Surrogate-model predictions

| Compound | Space group | System | Functional | Remark | Charge-state transition level (3+/2+) referenced to the VBM [eV] |
|---|---|---|---|---|---|
| α-Al2O3 | R-3c | Si on Al's site next to interstitial N | surrogate HSE06 | shallow levels aren't counted | 1.04 |